Neither calculated nor measured, every value below is a machine-learned model's estimate of what the named method would find. Some random noise has been added.

The value we adopt for the ML-predicted r²SCAN segregation energy per dopant atom of Mg on the Si sublattice at the SiGe (110) face beneath a layer of YB12 (relaxed from COD 2310102) (remark: an idealized interface) is about -0.9 eV.
The ML-predicted r²SCAN number for the segregation energy per dopant atom of a-HfTiO4 on Si (100) with one Zn atom in place of a host Si atom at the interface (remark: an idealized interface; a learned potential made the glass) is 0.07 eV.
In this work, the minimum segregation energy (interface minus semiconductor interior, at the most favourable site) for a single Mo interstitial sitting between the a-Lu0.8Ti0.2O1.6 film and the Si (100) surface (remark: an idealized interface; a learned potential made the glass) at the ML-predicted r²SCAN level is about -0.1 eV.
For the dopant segregation energy (best interface site relative to the semiconductor interior, negative if the interface is preferred) of interstitial Zn at the interface that Ge (100) forms with VNi2 (remark: an idealized interface), ML-predicted r²SCAN yields -1.3 eV.
As for interstitial Nb at an interface site in the TaGe2/Ge (110) stack (remark: an idealized interface), the segregation energy with ML-predicted r²SCAN comes out at -3.2 eV.
Evaluating the segregation energy per dopant atom for an interstitial Pt atom at the interface between Sr and Si (110) (remark: an idealized interface) with ML-predicted r²SCAN gives -3.1 eV.
With ML-predicted r²SCAN, the segregation energy per atom (most stable interface position minus a position inside the semiconductor) for an interface between Er and Si (100) containing an interstitial Hf atom (remark: an idealized interface) is -2.0 eV.
